Machine-learning estimates, not calculations

Compound	Method	Remark	Interface separation energy [J/m²]
P6422 TaSi2(10-10) on I4/mcm Zr2Ni(211)	estimated r2SCAN+rVV10	-	4.27
AlTi4N3(0001)/ErMg(111) junction	estimated r2SCAN+rVV10	-	3.19
Ni3S2(10-11)/RuTe2(100) junction	estimated r2SCAN+rVV10	this method failed a lab check: work of separation	0.84
SrN2O6(100)/La2Sn2O7(100) junction	estimated r2SCAN+rVV10	-	0.79
NiGe(101)/Bi2SiO5(110) junction	estimated r2SCAN+rVV10	this method failed a lab check: work of separation	1.17
Fd-3m LaRh2(100) on R3m MoS2(0001)	estimated r2SCAN+rVV10	this method failed a lab check: work of separation	1.41
Sm(0001)/Ti6Ge5(011) junction	estimated r2SCAN+rVV10	-	2.63
PtTe(0001)/SrGeTeO6(11-20) junction	estimated r2SCAN+rVV10	this method failed a lab check: work of separation	0.7